glassy Si31.6Y5.6O45.2N17.6 was studied in an ML model of a learned potential, where its density equals 2.95 g cm⁻³.
Within ML-r2SCAN+D4, Ti3Te2S2O2 in Pm is found to have a K_0 of 35.1 GPa.